Estimates for ideal, clean interfaces

{"compound": "Zr₅Ge₃ (101̄0)/LaPt₂ (110) interface", "method": "ML-r²SCAN+rVV10", "interfacial work of separation [J/m^2]": 3.9}